Surrogate-model predictions

At the ML-estimated r2SCAN+rVV10 level, the Pm-3m LaPd3(100)/Fddd TiSi2(111) interface shows a work of separation of 3.6 J/m².
According to ML-estimated r2SCAN+rVV10, C2/m NbSb2(10-1) on Pm-3m TmTl(100) has a work of separation of 2.4 J/m².